Estimates, from a fitted model

ML-estimated band gap energy [electron volts]
Na4.94K0.06GaGe2 | 0.80
LiCuAuI6 | 1.03
La5Nd2Se9Br2Cl | 1.98
In6Ga5As11 | 0.74
Cr0.36B5.64S | 2.30
Al0.74Ga0.26P | 2.45
GeBeCdAg2Se5 | 1.71
Cu6As0.4P0.6S5Br | 1.87